# Learned estimates of DFT results for known or invented materials (not calculations)

orthorhombic Sr₂MgWN₄ in Pmmn by ML-r²SCAN + spin-orbit coupling => valence-band spin-splitting coefficient α 0.0000 eV Å
melt-quenched amorphous Co-B-Ti-Fe (14 at.% B, 13 at.% Ti and 8 at.% Fe, balance Co) by ML-r²SCAN (remark: a learned potential made the glass) => mean coordination number ⟨r⟩ 12.3
KDyO2 in R-3m by ML-r²SCAN => specific heat at constant volume at 298 K 0.366 J g⁻¹ K⁻¹
monoclinic Sc₃SiSe in P2₁/m by ML-r²SCAN => ε2^inter(0.75 eV) 26.7